Machine-learning estimates, not calculations

surrogate r²SCAN+rVV10 run on hexagonal zirconium (10-10)/cubic Mo3Ge (100) finished: work of separation = 4.83 J/m²
surrogate r²SCAN+rVV10 run on tetragonal iron platinum (101)/orthorhombic ditungsten carbide (010) finished: work of separation = 4.37 J/m²
surrogate r²SCAN+rVV10 run on hexagonal Sc5Ge3 (10-11)/cubic iridium (100) finished: work of separation = 4.75 J/m²
surrogate r²SCAN+rVV10 run on P6/mmm MgB2(10-10) on P41212 TeO2(100) (remark: this method failed a lab check: work of separation) finished: work of separation = 1.88 J/m²
surrogate r²SCAN+rVV10 run on cubic niobium-tin (111)/tetragonal cobalt distannide (100) finished: work of separation = 2.67 J/m²
surrogate r²SCAN+rVV10 run on Sr(001) on Ti2N(101) (anti-rutile structure) (remark: this method has passed no lab check, and failed one on pairs that react) finished: work of separation = 1.42 J/m²
surrogate r²SCAN+rVV10 run on tetragonal zirconia (001)/tetragonal lanthanum copper oxyselenide (101) finished: work of separation = 0.66 J/m²
surrogate r²SCAN+rVV10 run on titanium nitride (001)/iridium oxide (110) interface (remark: this method has passed no lab check, and failed one on pairs that react) finished: work of separation = 3.13 J/m²
surrogate r²SCAN+rVV10 run on cubic BaMoO3 (100)/β′-NbRu (101) finished: work of separation = 3.2 J/m²
surrogate r²SCAN+rVV10 run on bcc molybdenum (111)/rhombohedral arsenic (0001) finished: work of separation = 2.68 J/m²
surrogate r²SCAN+rVV10 run on fcc rhodium (110)/cubic silicon (110) (remark: this method failed a lab check: work of separation) finished: work of separation = 5.44 J/m²
surrogate r²SCAN+rVV10 run on bcc sodium (111)/rhombohedral magnesium titanate (0001) (remark: this method failed a lab check: work of separation) finished: work of separation = 1.08 J/m²
surrogate r²SCAN+rVV10 run on tetragonal strontium molybdate (001)/orthorhombic Bi2GeO5 (110) finished: work of separation = 0.65 J/m²
surrogate r²SCAN+rVV10 run on Fm-3m Pd(100) on I41/amd WB(001) finished: work of separation = 4.27 J/m²
surrogate r²SCAN+rVV10 run on tetragonal CuMnAs (100)/trigonal platinum diselenide (0001) finished: work of separation = 1.09 J/m²
surrogate r²SCAN+rVV10 run on cubic Ni3Ge (110)/body-centered tetragonal indium (001) finished: work of separation = 3.09 J/m²